Read every value below as a machine-learned estimate of what the stated method would give, not as a calculation or measurement. Some random noise has been added.

ML-predicted r²SCAN+rVV10 predicts the interfacial work of separation (both surfaces relaxed, impurity retained by the one that binds it more strongly) for a film of Sn (100) on niobium monoxide-structured NbO (110) with F at a dose of 7.3e14 cm^-2 at the interface (remark: this method has passed no lab check, and failed one on pairs that react) to be about 0.50 J/m2.
Turning to W-terminated CuAl2-structured W₂B (001) covered first with 9.2 atoms of F per square nanometre and then with Mg (0001) (remark: this method has passed no lab check, and failed one on pairs that react), the ML-predicted r²SCAN+rVV10 relaxed separation work amounts to 2.1 J/m2.
For the Ag (111)/rutile-structured RuO₂ (101) stack with Cl at a coverage of 1/4 ML between the layers (remark: not checked against measurements), the film-substrate work of separation (including relaxation, with the impurity remaining on the surface where it is more stable) expected from ML-predicted r²SCAN is about 0.4 J/m2.
Density functional theory with ML-predicted r²SCAN+rVV10 puts the relaxed interfacial work of separation for the interface between Mo (110) and TaN-terminated ε-Fe2N-structured Ta₂N (10-11) containing Cl at a coverage of 0.90 ML (remark: this method has passed no lab check, and failed one on pairs that react) at 2.40 J/m2.
For the relaxed separation work for Cu (111)/paratellurite-structured TeO₂ (101) with S at 11.6 atoms per nm² between film and substrate (remark: not checked against measurements), the ML-predicted r²SCAN value is 0.1 J/m2.
The ML-predicted r²SCAN+rVV10 functional places the work of separation for the Pd (111)-on-ζ-Fe2N-structured Mo₂C (111) interface carrying an amount of Mn equivalent to 0.13 ML (remark: this method has passed no lab check, and failed one on pairs that react) at 4.36 J/m2.
